Task: estimate the ML-r2SCAN with HSE06 band edges result for sulfur replacing fluorine in Au2AgSr3F14 (space group I422, tetragonal) (in the growth that favours it most) (remark: further charges may be stable).
Answer: defect formation energy with EF halfway between the VBM and CBM 4.8 eV

Q: What does an ML model of the study of a defect (r2SCAN+rVV10, against HSE06's band edges) give for hydrogen at an interstitial site in GaB4As5 (space group I-4, tetragonal) (remark: further charges may be stable)?
A: The defect formation enthalpy at mid-gap EF under the growth conditions most favourable to the defect is 2.3 eV.

Q: What does ML-r2SCAN with HSE06 band edges give for interstitial H in BaZrO3 (space group R-3c) (in the growth that favours it most) (remark: further charges may be stable)?
A: The defect formation energy with EF halfway between the VBM and CBM is 0.9 eV.

Task: estimate the ML-r2SCAN with HSE06 band edges result for magnesium replacing indium in InLuO3 (space group Pnma, orthorhombic) (in the growth that favours it most) (remark: further charges may be stable).
Answer: defect formation energy with EF halfway between the VBM and CBM 0.2 eV

Q: What does ML-r2SCAN with HSE06 band edges give for a phosphorus antisite on the gallium site in Ga3InP4 (space group P-43m, cubic) (in the growth that favours it most) (remark: further charges may be stable)?
A: The defect formation energy with EF halfway between the VBM and CBM is 1.9 eV.

Task: estimate the ML-r2SCAN with HSE06 band edges result for interstitial H in GaAlP2 (space group I-42d) (in the growth that favours it most) (remark: further charges may be stable).
Answer: defect formation energy with EF halfway between the VBM and CBM 2.1 eV

Task: estimate the ML-r2SCAN with HSE06 band edges result for P on Si's site in TiFeRuSi (space group F-43m) (in the growth that favours it most) (remark: further charges may be stable).
Answer: defect formation energy with EF halfway between the VBM and CBM 1.8 eV

Task: estimate the ML-r2SCAN with HSE06 band edges result for fluorine replacing oxygen in NpLi8O6 (space group R-3, rhombohedral) (in the growth that favours it most) (remark: further charges may be stable).
Answer: defect formation energy with EF halfway between the VBM and CBM 0.6 eV

Task: estimate the ML-r2SCAN with HSE06 band edges result for nitrogen replacing oxygen in ULi4O5 (space group I4/m, tetragonal) (in the growth that favours it most) (remark: further charges may be stable).
Answer: defect formation energy with EF halfway between the VBM and CBM 3.1 eV

Task: estimate the ML-r2SCAN+rVV10 with HSE06 band edges result for boron at an interstitial site in P2SeS6 (space group R3, rhombohedral) (in the growth that favours it most) (remark: further charges may be stable).
Answer: defect formation energy with EF halfway between the VBM and CBM 1.7 eV

Task: estimate the ML-r2SCAN+rVV10 with HSE06 band edges result for lutetium replacing germanium in SnAg2GeS4 (space group Pmn2_1, orthorhombic) (in the growth that favours it most) (remark: further charges may be stable).
Answer: defect formation energy with EF halfway between the VBM and CBM 1.1 eV

Q: What does ML-r2SCAN with HSE06 band edges give for Cu vacancy in Cu3VS4 (space group P-43m) (in the growth that favours it most) (remark: further charges may be stable)?
A: The defect formation energy with EF halfway between the VBM and CBM is 0.2 eV.

Q: What does ML-r2SCAN with HSE06 band edges give for copper at an interstitial site in NbCa3Sb7N10 (space group P-6, hexagonal) (in the growth that favours it most) (remark: further charges may be stable)?
A: The defect formation energy with EF halfway between the VBM and CBM is 0.9 eV.

Task: estimate the ML-r2SCAN+rVV10 with HSE06 band edges result for a lanthanum antisite on the silver site in Ag3La3Sb4 (space group P3_221, trigonal) (in the growth that favours it most) (remark: further charges may be stable).
Answer: defect formation energy with EF halfway between the VBM and CBM 3.3 eV

Task: estimate the ML-r2SCAN with HSE06 band edges result for an oxygen monovacancy in WAc6O12 (space group R-3, rhombohedral) (in the growth that favours it most) (remark: further charges may be stable).
Answer: defect formation energy with EF halfway between the VBM and CBM -0.6 eV

Q: What does ML-r2SCAN+rVV10 with HSE06 band edges give for barium replacing cesium in Hg3Zn3Cs4S8 (space group Pbcn, orthorhombic) (in the growth that favours it most) (remark: further charges may be stable)?
A: The defect formation energy with EF halfway between the VBM and CBM is 0.5 eV.

Task: estimate the ML-r2SCAN with HSE06 band edges result for interstitial H in CaGa2O4 (space group P21/c) (in the growth that favours it most) (remark: further charges may be stable).
Answer: defect formation energy with EF halfway between the VBM and CBM 0.1 eV

Task: estimate the ML-r2SCAN+rVV10 with HSE06 band edges result for a zinc antisite on the sulfur site in Al2ZnSe3S (space group P1, triclinic) (in the growth that favours it most) (remark: further charges may be stable).
Answer: defect formation energy with EF halfway between the VBM and CBM 2.5 eV

Q: What does ML-r2SCAN with HSE06 band edges give for a scandium monovacancy in ScAs3Te6 (space group P2_1/m, monoclinic) (in the growth that favours it most) (remark: further charges may be stable)?
A: The defect formation energy with EF halfway between the VBM and CBM is 0.4 eV.

Q: What does ML-r2SCAN with HSE06 band edges give for Al vacancy in AlNbO4 (space group P2/c) (in the growth that favours it most) (remark: further charges may be stable)?
A: The defect formation energy with EF halfway between the VBM and CBM is 3.1 eV.

Task: estimate the ML-r2SCAN with HSE06 band edges result for N on O's site in LiNbWO6 (space group P-421m) (in the growth that favours it most) (remark: further charges may be stable).
Answer: defect formation energy with EF halfway between the VBM and CBM 2.6 eV

Task: estimate the ML-r2SCAN with HSE06 band edges result for silicon replacing phosphorus in Sr3P14 (space group P2_1/c, monoclinic) (in the growth that favours it most) (remark: further charges may be stable).
Answer: defect formation energy with EF halfway between the VBM and CBM 1.1 eV

Q: What does ML-r2SCAN+rVV10 with HSE06 band edges give for a mercury monovacancy in Hg2GeSiP4 (space group I-4, tetragonal) (in the growth that favours it most) (remark: further charges may be stable)?
A: The defect formation energy with EF halfway between the VBM and CBM is 1.2 eV.

Q: What does ML-r2SCAN with HSE06 band edges give for indium replacing arsenic in boron arsenide (BAs) (space group F-43m, cubic) (in the growth that favours it most) (remark: further charges may be stable)?
A: The defect formation energy with EF halfway between the VBM and CBM is 3.7 eV.

Q: What does ML-r2SCAN with HSE06 band edges give for gallium replacing ruthenium in RuY3AsSe7 (space group P6_3, hexagonal) (in the growth that favours it most) (remark: further charges may be stable)?
A: The defect formation energy with EF halfway between the VBM and CBM is 0.7 eV.

Task: estimate the ML model of the study of a defect (r2SCAN, against HSE06's band edges) result for hydrogen at an interstitial site in Ta4CaO11 (space group P6_322, hexagonal) (remark: further charges may be stable).
Answer: defect formation enthalpy at mid-gap EF under the growth conditions most favourable to the defect 0.2 eV

Task: estimate the ML model of the study of a defect (r2SCAN, against HSE06's band edges) result for sodium at an interstitial site in GaHg2AgTe4 (space group I-42m, tetragonal) (remark: further charges may be stable).
Answer: defect formation enthalpy at mid-gap EF under the growth conditions most favourable to the defect 0.5 eV

Q: What does ML-r2SCAN with HSE06 band edges give for S on P's site in ZnSnAsP (space group I212121) (in the growth that favours it most) (remark: further charges may be stable)?
A: The defect formation energy with EF halfway between the VBM and CBM is 0.8 eV.

Task: estimate the ML-r2SCAN with HSE06 band edges result for interstitial H in SiB3 (space group Imma) (in the growth that favours it most) (remark: further charges may be stable).
Answer: defect formation energy with EF halfway between the VBM and CBM 1.3 eV

Task: estimate the ML-r2SCAN with HSE06 band edges result for nitrogen replacing oxygen in NbTa3Li4O12 (space group R3, rhombohedral) (in the growth that favours it most) (remark: further charges may be stable).
Answer: defect formation energy with EF halfway between the VBM and CBM 2.1 eV

Task: estimate the ML-r2SCAN with HSE06 band edges result for calcium replacing copper in NiCuSbS3 (space group P2_12_12_1, orthorhombic) (in the growth that favours it most) (remark: further charges may be stable).
Answer: defect formation energy with EF halfway between the VBM and CBM 1.5 eV

Q: What does ML-r2SCAN with HSE06 band edges give for Cu vacancy in BaSrCu4V4O16 (space group I-42d) (in the growth that favours it most) (remark: further charges may be stable)?
A: The defect formation energy with EF halfway between the VBM and CBM is 2.0 eV.